Surrogate-model predictions

film of RhSi(110) (P213) on K2PtCl6(110) (Fm-3m); ML-estimated r2SCAN+rVV10 (remark: this method failed a lab check: work of separation); separation work 0.6 J/m^2
film of Au(111) (Fm-3m) on Ni3P(110) (I-4); ML-estimated r2SCAN+rVV10; separation work 2.2 J/m^2
film of MoP2(111) (Cmc21) on SrTl(110) (Pm-3m); ML-estimated r2SCAN+rVV10; separation work 1.8 J/m^2
film of TiGa3(001) (I4/mmm) on ZrNi3(10-11) (P63/mmc); ML-estimated r2SCAN+rVV10; separation work 4.3 J/m^2
film of Nb3Sn(110) (Pm-3n) on Ti2GaN(10-10) (P63/mmc); ML-estimated r2SCAN+rVV10; separation work 2.9 J/m^2
film of In(001) (I4/mmm) on YVO4(110) (I41/amd); ML-estimated r2SCAN+rVV10 (remark: this method failed a lab check: work of separation); separation work 0.5 J/m^2
film of SiTe2(01-11) (P-3m1) on Dy2O2Te(102) (I4/mmm); ML-estimated r2SCAN+rVV10 (remark: this method failed a lab check: work of separation); separation work 0.5 J/m^2
Pm-3n Nb3Pt(110) on Pm-3m NiAl(110); ML-estimated r2SCAN+rVV10; separation work 3.9 J/m^2
film of Sc5Ge3(0001) (P63/mcm) on CoPt(101) (P4/mmm); ML-estimated r2SCAN+rVV10; separation work 3.2 J/m^2
Sn(100)/Mo2C(111) (ζ-Fe2N type) interface; ML-estimated r2SCAN+rVV10 (remark: this method has passed no lab check, and failed one on pairs that react); ideal work of separation (W_sep) 2.5 J/m^2
Fm-3m Co(111) on P4/mmm BaNb4O6(001); ML-estimated r2SCAN+rVV10; separation work 1.8 J/m^2
film of Pt(111) (Fm-3m) on InF3(01-12) (R-3c); ML-estimated r2SCAN+rVV10 (remark: this method failed a lab check: work of separation); separation work 0.7 J/m^2
film of FePt(101) (P4/mmm) on Zr5Te6(10-11) (P-3m1); ML-estimated r2SCAN+rVV10; separation work 1.4 J/m^2
Pd(001)/Zr-terminated Zr2SnC(0001) (211 MAX type) interface; ML-estimated r2SCAN+rVV10 (remark: this method has passed no lab check, and failed one on pairs that react); ideal work of separation (W_sep) 5.4 J/m^2
film of SrTl(110) (Pm-3m) on PdTe(10-10) (P63/mmc); ML-estimated r2SCAN+rVV10; separation work 1.5 J/m^2
film of MoN(10-10) (P63mc) on LaSF(001) (P4/nmm); ML-estimated r2SCAN+rVV10 (remark: this method failed a lab check: work of separation); separation work 1.1 J/m^2
Hf(0001) on MoC(10−11) (tungsten carbide structure); ML-estimated r2SCAN+rVV10 (remark: this method has passed no lab check, and failed one on pairs that react); ideal work of separation (W_sep) 4.6 J/m^2
film of VTc(110) (Pm-3m) on Hf(10-11) (P63/mmc); ML-estimated r2SCAN+rVV10; separation work 4.6 J/m^2
film of CaO2H2(0001) (P-3m1) on SrCl2(111) (Fm-3m); ML-estimated r2SCAN+rVV10; separation work 0.2 J/m^2
Pnma YAlO3(001) on Pnma NdGaO3(100); ML-estimated r2SCAN+rVV10; separation work 3.4 J/m^2
I-43d Th3Sb4(110) on I4/mmm Ca4As2O(001); ML-estimated r2SCAN+rVV10; separation work 0.9 J/m^2
Pm-3m ScPd3(111) on P63/mmc Co(0001); ML-estimated r2SCAN+rVV10; separation work 3.3 J/m^2
film of SrSn(010) (Cmcm) on Ba2ZnO3(001) (C2/c); ML-estimated r2SCAN+rVV10 (remark: this method failed a lab check: work of separation); separation work 1 J/m^2
film of Sr3SiO(100) (Pnma) on Ag2BaSnS4(001) (I222); ML-estimated r2SCAN+rVV10; separation work 1.4 J/m^2